| Compound | Space group | System | Method | Remark | Result |
|---|---|---|---|---|---|
| triclinic Ni<sub>7</sub>MoO<sub>16</sub> (nickel molybdenum oxide) | P-1 | - | ML-r²SCAN+U | - | electron effective mass m* 3.4 m_e |
| Cu2MgSnTe4 | I-42m | - | ML-HSE06 with spin-orbit coupling where it matters, averaged at 300 K, over all directions | - | average hole effective mass (HSE06) 0.49 m_e |
| CsLiHfSe3 | P21/m | - | ML-r²SCAN+rVV10 | - | formation energy from the elements -1.58 eV atom⁻¹ |
| Cr3Si on Ge(111) | - | - | ML-r2SCAN | - | interfacial energy per unit area (γ<sub>int</sub>) 1.87 J/m² |
| monoclinic CsLiTlCl<sub>3</sub> (cesium lithium thallium chloride) | P2<sub>1</sub>/m | - | ML-r²SCAN+rVV10 | - | hole eff. mass 4.0 m_e |
| Ba2BiVO6 | Cmc21 | V and Bi on each other's sites, charge: 0 | ML-r2SCAN | - | formation energy of a close antisite pair 2.50 eV |
| monoclinic Ga<sub>4</sub>H<sub>6</sub>PdO<sub>11</sub> | P2/c | - | ML-r2SCAN | - | bulk modulus K 127 GPa |
| orthorhombic Al<sub>2</sub>Ge<sub>5</sub>O<sub>13</sub> | Iba2 | - | ML-r2SCAN | - | bulk modulus K 234 GPa |
| trigonal PrAl6Zn6 | P3m1 | - | ML-r2SCAN | - | free-carrier plasma frequency 4.94 eV |
| RuCuPdNi | P4mm | - | ML-r2SCAN | - | free-carrier plasma frequency 5.31 eV |
| hexagonal YIrF<sub>6</sub> (yttrium iridium fluoride) | P6<sub>3</sub>mc | - | ML-r2SCAN | - | electron effective mass m* 3.5 m_e |
| Ge<sub>0.3125</sub>Si<sub>0.6875</sub>/ZnTe<sub>0.5625</sub>S<sub>0.4375</sub> interface, strained to GaAs (110) | - | - | ML-HSE06 + SOC | this method failed a lab check | conduction band step from Si<sub>0.6875</sub>Ge<sub>0.3125</sub> to ZnS<sub>0.4375</sub>Te<sub>0.5625</sub> 0.54 eV |
| CrMoO2(O2) | Cm | Nb on Mo's site | an ML model of the study of a defect (r²SCAN, against HSE06's band edges, with one trapped carrier's self-interaction removed) | further charges may be stable | ΔE<sub>f</sub> of the defect at midgap under optimal growth conditions for its formation 1.15 eV |
| triclinic Ag<sub>2</sub>Al<sub>3</sub> intermetallic | P-1 | (111) surface | ML-r²SCAN+rVV10 | - | specific surface energy 1.02 J/m² |
| monoclinic K<sub>2</sub>SrMgBr<sub>6</sub> (potassium strontium magnesium bromide) | P2<sub>1</sub>/c | - | ML-r²SCAN+rVV10 | - | formation energy from the elements -2.03 eV atom⁻¹ |
| InZn gate electrode on Al<sub>2</sub>O<sub>3</sub> | - | - | ML-r2SCAN | a learned potential made the glass; this method failed a lab check | gate electrode EWF 3.86 eV |
| Cs4KRb7Li4H16 | R-3 | - | ML-HSE06 | - | predicted electronic band gap 3.72 eV |
| BaMg<sub>2</sub>Bi<sub>2</sub>(0001) on top of Na<sub>2</sub>O(111) | - | - | ML-r²SCAN+rVV10 with HSE06 band edges | - | valence band step from Na<sub>2</sub>O to BaMg<sub>2</sub>Bi<sub>2</sub> 2.72 eV |
| Mg2Pd4AuTe | R-3m | - | ML-r2SCAN | - | free-carrier plasma frequency 4.55 eV |
| Zn(0001) on C-ended W2C(110) (ζ-Fe2N structure) | - | - | ML-r²SCAN+rVV10 | this method failed a lab check | W<sub>sep</sub> 1.76 J/m² |
| triclinic CaPdInAl intermetallic | P-1 | - | ML-r2SCAN | - | free-carrier plasma frequency 4.32 eV |
| amorphous Si2Ta2O9 on monolayer WSe2 | - | - | ML-r²SCAN with hybrid band edges | a learned potential made the glass; this method failed a lab check | conduction band offset (barrier for electrons) 0.55 eV |
| LaLu<sub>0.75</sub>Sc<sub>0.25</sub>O<sub>3</sub>/PbZrO<sub>3</sub> interface, strained to KTaO<sub>3</sub> (001) | - | - | an ML model of a dielectric-dependent hybrid + SOC | this method failed a lab check | valence band step from PbZrO<sub>3</sub> to LaSc<sub>0.25</sub>Lu<sub>0.75</sub>O<sub>3</sub> -0.27 eV |
| rhombohedral LaMg<sub>3</sub>Bi<sub>3</sub> intermetallic | R-3 | Te on the Bi site (Te<sub>Bi</sub>) | ML-r²SCAN+rVV10 with HSE06 band edges | further charges may be stable | charge-state transition level (+1/0) referenced to the VBM 0.98 eV |